crystal; space group; theory; average speed of sound [km/s]
LaTi7Co32Rh8; F-43m; ML-DFT-r2SCAN; 3.18
Pd5AuP; P4/mmm; ML-DFT-r2SCAN; 2.33
Ra2Ga2SiO7; P2_1; ML-DFT-r2SCAN; 2.75
Zr4SeCu; Cmmm; ML-DFT-r2SCAN; 2.82
ZrTi5C4; C2/m; ML-DFT-r2SCAN; 5.22
Be4Ge2O7(OH)2; Cmc2_1; ML-DFT-r2SCAN; 4.86
Ag3InBi2; Cmcm; ML-r2SCAN+rVV10; 1.49
Nb3Cr10Si5W2; Fm-3m; ML-DFT-r2SCAN; 4.44
VPF5; C2/c; ML-r2SCAN+U; 2.13
TaVPt2; P4/mmm; ML-DFT-r2SCAN; 3.12
La2Cu4GaSb3; P-4m2; ML-DFT-r2SCAN; 2.44
LaPtAuP5; Imm2; ML-DFT-r2SCAN; 2.70
Rb3NaMo2O8; P-3m1; ML-DFT-r2SCAN; 2.25
HfMn3Te2O9; Imm2; ML-r2SCAN+rVV10; 2.92
Sn2TeSe2; Immm; ML-r2SCAN+rVV10; 1.94
EuSnO3; Pnma; ML-DFT-r2SCAN; 3.41
La8IrCu2; C2/m; ML-DFT-r2SCAN; 1.55
YLi4Ag; F-43m; ML-DFT-r2SCAN; 2.31
La2Ag3Pd4In; P6_3/mcm; ML-DFT-r2SCAN; 1.85
LiAl3Cu4Sb2O12; C2/m; ML-DFT-r2SCAN; 3.98
TlHoS2; R-3m; ML-r2SCAN+rVV10; 2.33
CaIrF; R-3m; ML-DFT-r2SCAN; 2.62
Sc2Ir4PdAs3; P-4m2; ML-DFT-r2SCAN; 2.24
Ba2Sr12Al5; R-3m; ML-DFT-r2SCAN; 2.19
Ca4ScAl5; P4/mmm; ML-DFT-r2SCAN; 3.96
Sr5Ca20O8F12; P-6; ML-DFT-r2SCAN; 3.69
RhFeInO4; Imma; ML-r2SCAN+U; 3.20
Sr3SiTe4Pd4O24; P-1; ML-DFT-r2SCAN; 3.28
LaRhAl3; Cmcm; ML-DFT-r2SCAN; 3.48
Y8Au3CS3; R-3m; ML-DFT-r2SCAN; 2.68
Ca2Si2NiPt; P-4m2; ML-DFT-r2SCAN; 3.10
KN3O4; P2_1/c; ML-DFT-r2SCAN; 2.11